# Values estimated by a neural network for known or invented materials (not simulated directly)

[ML-r2SCAN] titanium molybdenum carbide Ti3Mo4C7 (space group P3m1, #156), (01-11) face: γ_surf = 2.9 J/m^2